Surrogate-model predictions

Substitutional Zr on the Si sublattice diffusing with a Si vacancy in CoSi2 (space group Fm-3m) (fluorite-type) was studied in estimated r2SCAN, where its rate-limiting migration barrier equals 2.21 eV.

The Mo_Si-V_Si pair in charge state +3 in 4H-SiC was studied in ML-estimated r2SCAN, where its diffusion barrier equals 5.11 eV.

Interstitial Bi diffusion in SrTiO3 (space group I4/mcm) (tetragonal, charge +5) was studied in ML-r2SCAN, where its migration barrier equals 2.27 eV.

Co interstitial with charge 0 in zinc-blende GaSb was studied in estimated HSE06, where its rate-limiting migration barrier equals 0.23 eV.

The vanadium–vacancy pair moving on the carbon sublattice in diamond-cubic C (q = 0) was studied in ML-predicted HSE06, where its migration barrier equals 7.54 eV.

The +3 state of mobile interstitial W in orthorhombic Si2N2O was studied in surrogate r2SCAN, where its hopping barrier for long-range diffusion equals 1.19 eV.

Within ML-estimated r2SCAN, C_O–V_O pair in charge state 0 in ZrO2 (space group P42/nmc) (tetragonal) is found to have a long-range migration barrier of 1.53 eV.

The -2 state of Se on the O site paired with a O vacancy in HfSiO4 (space group I41/amd) (zircon-type) was studied in ML-estimated HSE06, where its migration enthalpy equals 4.58 eV.

Interstitial Na atoms, q = +1 in GaP (space group F-43m) (zinc-blende) was studied in ML-estimated HSE06, where its migration energy equals 1.02 eV.

Zn migration by the interstitial mechanism in Cu2O (space group Pn-3m) (cuprite, charge 0) was studied in surrogate r2SCAN, where its long-range migration barrier equals 0.45 eV.

Mobile interstitial Pd with charge 0 in ZnSe (space group F-43m) (zinc-blende) was studied in ML-estimated HSE06, where its activation energy for migration equals 0.4 eV.

P migration by the interstitial mechanism in Y2O3 (space group Ia-3) (bixbyite, charge +3) was studied in ML-estimated HSE06, where its migration enthalpy equals 1.84 eV.

Mo_int, q = +1 in wurtzite AlN was studied in surrogate HSE06, where its long-range migration barrier equals 2.04 eV.

The interstitial Cr atom in the +2 charge state in MgO (space group Fm-3m) (rock-salt) was studied in ML-predicted r2SCAN, where its migration barrier equals 0.67 eV.

Mobile interstitial Sb in the +3 charge state in CaF2 (fluorite-type) was studied in ML-estimated HSE06, where its diffusion barrier equals 1.92 eV.

Interstitial Ge atoms in charge state +4 in zinc-blende InP was studied in ML-estimated r2SCAN, where its kinetic barrier to long-range diffusion equals 1.93 eV.

Be migration by the vacancy mechanism in HfO2 (space group P21/c) (monoclinic, on Hf's site, paired with a vacancy of Hf, charge -6) was studied in ML-r2SCAN, where its hopping barrier for long-range diffusion equals 1.98 eV.

Within ML-DFT-r2SCAN, the vanadium–vacancy pair moving on the Rh sublattice in fcc rhodium metal (space group Fm-3m) is found to have a migration barrier of 1.64 eV.

Within surrogate r2SCAN, migration of interstitial Pd in Y3Al5O12 (space group Ia-3d) (garnet, charge +2) is found to have a migration barrier of 0.9 eV.

Interstitial Y diffusion in MoS2 (space group P63/mmc) (bulk 2H, charge +1) was studied in ML-r2SCAN, where its hopping barrier for long-range diffusion equals 1.5 eV.

Ru interstitial [+4] in germanium was studied in surrogate HSE06, where its migration energy equals 1.21 eV.

Within surrogate r2SCAN, the +1 state of diffusing Co interstitials in zinc-blende ZnS is found to have a long-range migration barrier of 0.57 eV.

Within ML-predicted r2SCAN, S_Si bound to a nearest-neighbour Si vacancy in NiSi2 (space group Fm-3m) (fluorite-type) is found to have a kinetic barrier to long-range diffusion of 1.48 eV.

Within surrogate r2SCAN, substitutional Br on the Ta sublattice diffusing with a Ta vacancy in TaC (space group Fm-3m) (rock-salt) is found to have an energy barrier for diffusion (excluding formation) of 4.16 eV.